Within ML-DFT (r2SCAN), In and Ba on each other's sites in BaIn (Pnma) (charge: 0) is found to have a site-exchange energy for two neighboring atoms of 2.4 eV.
Within ML-DFT (r2SCAN), Lu and Si on each other's sites in LiLuSiO4 (Pnma) (charge: 0) is found to have a site-exchange energy for two neighboring atoms of 4.0 eV.
Pb and V on each other's sites in V11Fe2GePb2 (Cmce) (charge: 0) was studied in ML-DFT (r2SCAN), where its site-exchange energy for two neighboring atoms equals 1.5 eV.
P and O on each other's sites in silver(I) phosphate (Ag<sub>3</sub>PO<sub>4</sub>) (Pmn2<sub>1</sub>) (charge: 0) was studied in ML-DFT (r2SCAN), where its site-exchange energy for two neighboring atoms equals 9.7 eV.
Rb and Sn on each other's sites in Rb<sub>8</sub>Sb<sub>4</sub>Sn (Fd-3m) (charge: 0) was studied in ML-r2SCAN+rVV10, where its site-exchange energy for two neighboring atoms equals 2.1 eV.
Within ML-DFT (r2SCAN), Y and Li on each other's sites in LiYGa4 (P-6m2) (charge: 0) is found to have a site-exchange energy for two neighboring atoms of 1.6 eV.
Within ML-DFT (r2SCAN), Th and La on each other's sites in ILaN<sub>2</sub>Th (P2<sub>1</sub>/m) (charge: 0) is found to have a site-exchange energy for two neighboring atoms of 0.1 eV.
Sb and Cr on each other's sites in Ag<sub>2</sub>Cr<sub>3</sub>S<sub>8</sub>Sb (R-3m) (charge: 0) was studied in ML-DFT (r2SCAN), where its site-exchange energy for two neighboring atoms equals 0.8 eV.
Within ML-DFT (r2SCAN), the Ca_Ba + Ba_Ca antisite pair in BaCaSn$_2$O$_6$ (Pmn2$_1$, #31) (charge: 0) is found to have a site-exchange energy for two neighboring atoms of 0.1 eV.
N and C on each other's sites in C<sub>8</sub>H<sub>4</sub>ClN<sub>2</sub>OTl (P2<sub>1</sub>/c) (charge: 0) was studied in ML-DFT (r2SCAN), where its site-exchange energy for two neighboring atoms equals 0.7 eV.
Within ML-DFT (r2SCAN), Si and Sn on each other's sites in Mg<sub>2</sub>P<sub>4</sub>SiSn (I-4) (charge: 0) is found to have a site-exchange energy for two neighboring atoms of 0.1 eV.
Within ML-r2SCAN+U, Mn and Y on each other's sites in BaMn<sub>2</sub>O<sub>5</sub>Y (P4/nmm) (charge: 0) is found to have a site-exchange energy for two neighboring atoms of 2.2 eV.